# Learned estimates of DFT results for possibly hypothetical materials (not calculations)

Calculations on a LaGa0.75Sc0.25O3/BiScO3 heterostructure, (001) orientation, at the in-plane lattice constant of K0.5Ag0.5TaO3 with an ML model of a dielectric-dependent hybrid+SOC (remark: this method failed a lab check) yield a valence-band edge of LaGa0.75Sc0.25O3 above that of BiScO3 of -1.0 eV.
Calculations on KTa0.75Nb0.25O3/LaGa0.5Sc0.5O3 on GdScO3(001) with an ML model of a dielectric-dependent hybrid+SOC (remark: this method failed a lab check) yield a valence-band edge of KTa0.75Nb0.25O3 above that of LaGa0.5Sc0.5O3 of 0.0 eV.
Calculations on a PbZrO3/La0.5Y0.5ScO3 heterostructure, (001) orientation, at the in-plane lattice constant of BaTiO3 with an ML model of a dielectric-dependent hybrid+SOC (remark: this method failed a lab check) yield a valence-band edge of PbZrO3 above that of La0.5Y0.5ScO3 of 0.8 eV.
Calculations on Sr0.5Ca0.5HfO3/SrZr0.75Hf0.25O3 on SrTiO3(001) with an ML model of a dielectric-dependent hybrid+SOC (remark: this method failed a lab check) yield a valence-band edge of Sr0.5Ca0.5HfO3 above that of SrZr0.75Hf0.25O3 of 0.1 eV.
With an ML model of a dielectric-dependent hybrid+SOC, we obtain for a Sr0.5Pb0.5HfO3/CaSnO3 heterostructure, (001) orientation, at the in-plane lattice constant of La0.5Y0.5LuO3 (remark: this method failed a lab check) a valence-band edge of Sr0.5Pb0.5HfO3 above that of CaSnO3 of 1.3 eV.
Calculations on a PbHfO3/PbZrO3 heterostructure, (001) orientation, at the in-plane lattice constant of SrSnO3 with an ML model of a dielectric-dependent hybrid+SOC (remark: this method failed a lab check) yield a valence-band edge of PbHfO3 above that of PbZrO3 of 0.0 eV.
Calculations on Na0.5Ag0.5NbO3/KNbO3 on Sr0.5Pb0.5Zr0.25Ge0.75O3(001) with an ML model of a dielectric-dependent hybrid+SOC (remark: this method failed a lab check) yield a valence-band edge of Na0.5Ag0.5NbO3 above that of KNbO3 of 0.7 eV.
Calculations on a KNbO3/CaZr0.75Ti0.25O3 heterostructure, (001) orientation, at the in-plane lattice constant of BiAl0.75Lu0.25O3 with an ML model of a dielectric-dependent hybrid+SOC (remark: this method failed a lab check) yield a valence-band edge of KNbO3 above that of CaZr0.75Ti0.25O3 of 0.2 eV.
Calculations on KTa0.25Nb0.75O3/KNbO3 on SrHf0.25Ti0.75O3(001) with an ML model of a dielectric-dependent hybrid+SOC (remark: this method failed a lab check) yield a valence-band edge of KTa0.25Nb0.75O3 above that of KNbO3 of -0.1 eV.
With an ML model of a dielectric-dependent hybrid+SOC, we obtain for La0.5Bi0.5ScO3/KTaO3 on SrTiO3(001) (remark: this method failed a lab check) a valence-band edge of La0.5Bi0.5ScO3 above that of KTaO3 of 1.2 eV.
With an ML model of a dielectric-dependent hybrid+SOC, we obtain for Ba0.5Ca0.5Hf0.25Ti0.75O3/NaTa0.5Sb0.5O3 on BaTiO3(001) (remark: this method failed a lab check) a valence-band edge of Ba0.5Ca0.5Hf0.25Ti0.75O3 above that of NaTa0.5Sb0.5O3 of 0.5 eV.
With an ML model of a dielectric-dependent hybrid+SOC, we obtain for a KNbO3/BiGa0.5Y0.5O3 heterostructure, (001) orientation, at the in-plane lattice constant of PbSnO3 (remark: this method failed a lab check) a valence-band edge of KNbO3 above that of BiGa0.5Y0.5O3 of -0.5 eV.